# ML estimates for possibly hypothetical materials

Compound	Symmetry	Case	Functional	Remark	Result
ZnLa2BaS5	I4/mcm	Zr_La defect, at the chemical potential limit most favorable to the defect	ML-r²SCAN with HSE06 band edges	further charges may be stable	formation energy with Fermi level in mid gap 0.7 eV
single-layer arsenene supported on Os (0001)	-	-	ML-r²SCAN+rVV10 with HSE06 band edges	this method failed a lab check	electron barrier 0.9 eV